Surrogate-model predictions

compound; symmetry; system; theory; migration barrier [eV]
rhombohedral LiTaO3; -; V_O-mediated As_O diffusion, q = +1; ML-estimated r2SCAN; 2.39
LaAlO3; R-3c; S migration by the interstitial mechanism, rhombohedral, charge +2; surrogate HSE06; 1.77
β-Ga2O3; -; interstitial Ge (Ge_i) diffusion, q = 0; ML-predicted r2SCAN; 0.56
zinc blende CdTe; -; interstitial vanadium diffusion, q = +1; ML-predicted HSE06; 0.81
polar orthorhombic HfO2; -; interstitial In (In_i) diffusion, q = +1; ML-HSE06; 1.67
Ge; Fd-3m; Li migration by the vacancy mechanism, diamond-cubic, on Ge's site, paired with a vacancy of Ge, charge -1; ML-estimated r2SCAN; 1.23
zinc blende GaAs; -; interstitial Pd (Pd_i) diffusion, q = +1; ML-estimated r2SCAN; 0.25
zinc blende ZnSe; -; interstitial Sn (Sn_i) diffusion, q = +2; surrogate HSE06; 1.14
3C-SiC; -; V_Si-mediated Zr_Si diffusion, q = 0; ML-HSE06; 5.55
wurtzite ZnO; -; V_O-mediated Br_O diffusion, q = +1; surrogate r2SCAN; 2.67
θ-Al2O3; -; interstitial F (F_i) diffusion, q = +1; estimated HSE06; 1.9
hexagonal BN; -; interstitial Pd (Pd_i) diffusion, q = +2; ML-estimated HSE06; 0.44